Compound & Symmetry & Theory & Isotope-pure κ$_{ph}$ at T = 300 K, averaged over directions (BTE, r2SCAN) [W/(m K)] \\
\hline
lanthanum zinc pentaborate (LaZnB$_{5}$O$_{10}$) & P2$_{1}$/c & ML-r2SCAN meta-GGA & 4.8 \\